Estimates for ideal, clean interfaces

| Crystal | Method | Remark | Interfacial work of separation [J m⁻²] |
|---|---|---|---|
| V2GaC(10-10) [P6_3/mmc] on top of Th3P4(110) [I-43d] | ML-estimated r²SCAN+rVV10 | this method failed a lab check: work of separation | 1.49 |
| Cu2SnTe3(101) [Imm2] on top of PtCoO2(01-12) [R-3m] | ML-estimated r²SCAN+rVV10 | - | 1.13 |
| film of Rh(001) on tetragonal zirconia-type ZrO2(101) | ML-estimated r²SCAN+rVV10 | this method failed a lab check: a work of adhesion's change between two substrates | 1.63 |
| ScS(100) [Fm-3m] on top of Pd7Se2(10-1) [P2_1/c] | ML-estimated r²SCAN+rVV10 | - | 2.18 |